Predictions of a model fitted to DFT for possibly hypothetical materials.

At the ML-r²SCAN on a learned potential's paths level, migration of the O vacancy in Ca3GeO [Pm-3m] (ion charge: -2, path: the easiest) shows an E_mig of 3.92 eV.